Values estimated by a neural network for real and hypothetical materials:

When C8H13ClN2O4Ag [P21/m] is calculated with ML-r²SCAN+rVV10, the splitting of the top two valence bands is 0.010 eV.
When NaSbSeTe [R3m] is calculated with ML-r²SCAN+rVV10, the splitting of the top two valence bands is 0.549 eV.
We ran ML-r²SCAN+rVV10 on YInTeS [Cc] and found that its splitting of the top two valence bands is 0.959 eV.
When SrCu2Te2 [P-3m1] is calculated with ML-r²SCAN, the splitting of the top two valence bands is 0.000 eV.